# Surrogate-model predictions for materials that may not exist

[ML-r2SCAN+rVV10] Y3GaS6 (Cmc21), (010) surface: ionization energy = 6.27 eV
[ML-r²SCAN] C₉H₁₁N₃O₂S (Cc), (311̄) surface: ionization energy = 5.54 eV
[ML-r2SCAN+rVV10] LiScS₂ (lithium scandium sulfide) (R3̄m), (0001) surface: ionization energy = 4.47 eV
[ML-r2SCAN+rVV10] FrMgSb (francium magnesium antimonide) (P6₃/mmc), (101̄2) surface: ionization energy = 3.37 eV